Surrogate-model predictions

Within estimated HSE06, Ag on Mg's site next to N on O's site in MgO (Fm-3m) (remark: shallow levels aren't counted) is found to have a transition level above valence band (+2/+1) of 0.74 eV. Within surrogate HSE06, a nearest-neighbor pair of substitutional Fe on the La sublattice and a B atom occupying a La site in rhombohedral perovskite LaAlO3 (remark: shallow levels aren't counted) is found to have a +1/0 charge-state transition energy above the VBM of 0.76 eV. A complex of Zr replacing a Ga atom and an extra, interstitial Cu atom in beta-Ga2O3 (C2/m) was studied in estimated HSE06 (remark: shallow levels aren't counted), where its E(+2/0) − E_VBM equals 3.59 eV. A single Cd atom replacing Hf and the Y-on-Zr substitution side by side in HfZrO4 (Pc) (an ordered alloy) was studied in estimated HSE06 (remark: shallow levels aren't counted), where its 0/-1 level relative to the VBM equals 0.86 eV. A single Mg atom replacing C next to O at a site normally held by C in zinc-blende SiC was studied in ML-HSE06 (remark: shallow levels aren't counted), where its thermodynamic +2/+1 level above the valence band equals 0.67 eV. Be in place of one Al atom paired with a N atom occupying an O site in θ-Al2O3 (C2/m) was studied in ML-estimated HSE06 (remark: shallow levels aren't counted), where its transition level for -1/-2 relative to the VBM equals 3.7 eV. As occupying one Si site directly beside S occupying one Ge site in zinc-blende SiGe (an ordered alloy) was studied in surrogate HSE06 (remark: shallow levels aren't counted), where its position of the +1/0 level above the VBM equals 0.99 eV. Within surrogate HSE06, the W-on-Hf substitution directly beside O at an interstitial site in polar orthorhombic HfO2 (remark: shallow levels aren't counted) is found to have an energy of the -6/-8 transition above the valence band top of 5.83 eV. The Na_Ga-V_In pair in crystalline InGaZnO4, with Ga and Zn ordered in rows was studied in surrogate HSE06 (remark: shallow levels aren't counted), where its thermodynamic charge transition level (0/-1) from the valence band equals 1.14 eV. Ti occupying one Ce site in the first coordination shell of the Ti-on-Ce substitution in fluorite CeO2 was studied in ML-estimated HSE06 (remark: shallow levels aren't counted), where its ε(-1/-2) referenced to the valence band edge equals 3.27 eV. Within surrogate HSE06, a complex of a single Mn atom replacing Ga and As at a site normally held by Ga at nearest-neighbour separation in zinc-blende GaAs (remark: shallow levels aren't counted) is found to have a +1/0 charge-state transition energy above the VBM of 0.69 eV. C substituting for O next to Mg substituting for Ge in rutile GeO2 (P42/mnm) was studied in ML-estimated HSE06 (remark: shallow levels aren't counted), where its transition level above valence band (+4/+2) equals 1.51 eV. Within ML-HSE06, Ga occupying one O site with the H interstitial as its nearest neighbour in bixbyite In2O3 (remark: shallow levels aren't counted) is found to have a location of ε(+2/0) above the valence band edge of 1.79 eV. Within ML-predicted HSE06, the nearest-neighbour pair of C substituting for Si and a single Se atom replacing N in β-Si3N4 (remark: shallow levels aren't counted) is found to have a transition level for -1/-3 relative to the VBM of 4.84 eV. Within ML-HSE06, the B_Ga-Sb_Ga pair in wurtzite GaN (remark: shallow levels aren't counted) is found to have a transition level above valence band (+2/0) of 3.16 eV. The V_Si-Mn_i pair in Si2N2O (Cmc21) was studied in surrogate HSE06 (remark: shallow levels aren't counted), where its transition level above valence band (-2/-3) equals 5.05 eV.